# A fitted model's guesses for possibly hypothetical materials

formula; space group; system; functional; remark; result
film of silver(100) on MnIr(112); -; -; ML-r²SCAN+rVV10; this method failed a lab check; W_sep 2.78 J/m²
film of platinum(110) on Cu2HgGeS4(103); -; -; ML-r²SCAN+rVV10 with HSE06 band edges; this method failed a lab check; Schottky barrier Φn 0.40 eV
CaPdF6(01-12) deposited on rubidium fluoride (100); -; -; ML-r²SCAN+rVV10 with HSE06 band edges; -; valence-band offset (CaPdF6 minus RbF) -1.74 eV
Be5Se4S; No. 96; -; ML-HSE06; -; high-frequency dielectric constant 5.43
a-Zn0.6Hf0.4O1.4 on a gallium nitride substrate; -; -; ML-r²SCAN with hybrid band edges; "a learned potential made the glass; this method failed a lab check"; conduction band offset (Zn0.6Hf0.4O1.4 relative to GaN) 0.65 eV
TiTaAg6; P4/mmm; -; ML-r²SCAN; -; estimated band gap 0.00 eV
Sr3KB3S9; No. 46; -; ML-r²SCAN+rVV10; -; rigidity modulus 15.4 GPa
UInRbTe3; No. 146; -; ML-r²SCAN+rVV10; -; formation energy per atom -0.93 eV atom⁻¹
tin(100) coating on hafnium monosilicide (210) (FeB type); -; -; ML-r²SCAN+rVV10; this method failed a lab check; W_sep 1.61 J/m²
AgMgAlF6; C2/m; temperature: 300; ML-r²SCAN; -; isotopically pure average lattice thermal conductivity at room temperature (r2SCAN, BTE) 2.11 W m⁻¹ K⁻¹
silicon(111) contacted by Hf5Ga3; -; -; ML-r²SCAN with HSE06 band edges; this method failed a lab check; Schottky barrier Φn 0.37 eV
InAs1−xPx (x = 0.9375)–In0.1875Al0.8125As0.6875Sb0.3125 heterointerface on a (110) In0.3125Ga0.6875P substrate; -; -; ML-HSE06 + spin-orbit coupling; this method failed a lab check; conduction-band offset (In0.1875Al0.8125As0.6875Sb0.3125 minus InAs0.0625P0.9375) 0.11 eV